Estimates from a network trained on simulations for real and hypothetical materials (not first-principles results):

orthorhombic Mo₂Au₃Zr₂ (Cmcm); ML-DFT (r2SCAN); reflectivity at 550 nm 57.2 %
hexagonal SnAgSc (P6̄m2); ML-DFT (r2SCAN); reflectivity at 550 nm 50.4 %
cubic SiRuIrSb (F4̄3m); ML-DFT (r2SCAN); reflectivity at 550 nm 48.4 %
cubic PdAg₂Zn₅Ti₂Mg₂ (F4̄3m); ML-DFT (r2SCAN); reflectivity at 550 nm 53.9 %
trigonal SnMn₂Te₃ (P3̄m1); ML-r2SCAN+rVV10; reflectivity at 550 nm 51.3 %
Sr3Y3Rh2Au4 (C2/m); ML-DFT (r2SCAN); reflectivity at 550 nm 51.9 %
orthorhombic Bi₃Sn₄LaAs₄Se₄ (Pmm2); ML-r2SCAN+rVV10; reflectivity at 550 nm 61.1 %
HfNiSi (Pnma); ML-DFT (r2SCAN); reflectivity at 550 nm 50.3 %
orthorhombic In₂K₃ (Fmm2); ML-DFT (r2SCAN); reflectivity at 550 nm 47.1 %
orthorhombic La₂₆As₂C₆Br₂₄F₁₅ (Immm); ML-r2SCAN+rVV10; reflectivity at 550 nm 19.4 %
orthorhombic Zn₃AuCa₂ (Fmmm); ML-DFT (r2SCAN); reflectivity at 550 nm 69.3 %
orthorhombic TiSc₃Si₂ (Fmm2); ML-DFT (r2SCAN); reflectivity at 550 nm 49.0 %
orthorhombic SnInSc₂O₈ (Cmmm); ML-DFT (r2SCAN); reflectivity at 550 nm 9.3 %
orthorhombic Ga₅Pt₃ (Cmcm); ML-DFT (r2SCAN); reflectivity at 550 nm 54.0 %
orthorhombic Ni₃Ba₂Ge₂ (Pmma); ML-DFT (r2SCAN); reflectivity at 550 nm 48.1 %
monoclinic Ni₂Sc₂Ca (C2/m); ML-DFT (r2SCAN); reflectivity at 550 nm 49.4 %
Y2ZrB6 (Pbam); ML-DFT (r2SCAN); reflectivity at 550 nm 40.0 %
BaPd2As2 (C2/c); ML-DFT (r2SCAN); reflectivity at 550 nm 42.3 %
tetragonal SnGa₂Mg₅ (I4/mmm); ML-DFT (r2SCAN); reflectivity at 550 nm 75.8 %
triclinic AuInZn₆Sc₂La₂ (P1); ML-DFT (r2SCAN); reflectivity at 550 nm 56.9 %
tetragonal Zn₂RhNiY (P4/nmm); ML-DFT (r2SCAN); reflectivity at 550 nm 61.1 %
monoclinic BiPdBa₂Sb (P2₁/m); ML-r2SCAN+rVV10; reflectivity at 550 nm 37.8 %
cubic RhMn₂Si (F4̄3m); ML-DFT (r2SCAN); reflectivity at 550 nm 47.0 %
triclinic ZnFe₃Y₂ (P1̄); ML-DFT (r2SCAN); reflectivity at 550 nm 53.3 %
monoclinic Pt₄PdB (C2/c); ML-DFT (r2SCAN); reflectivity at 550 nm 62.6 %
Cr5Cu2B5Mo3 (P21/m); ML-DFT (r2SCAN); reflectivity at 550 nm 56.6 %
orthorhombic IrTiP (Pnma); ML-DFT (r2SCAN); reflectivity at 550 nm 52.9 %
Zr2CrCo3 (R-3m); ML-DFT (r2SCAN); reflectivity at 550 nm 59.8 %
La5Th9MoN15 (P21/m); ML-DFT (r2SCAN); reflectivity at 550 nm 25.0 %
YAu5Ga2 (Immm); ML-DFT (r2SCAN); reflectivity at 550 nm 63.8 %
hexagonal Sn₁₀In₃Ti₅Zr₂ (P6₃/mmc); ML-DFT (r2SCAN); reflectivity at 550 nm 54.0 %
Zr4B8Pt23 (P4/m); ML-DFT (r2SCAN); reflectivity at 550 nm 54.5 %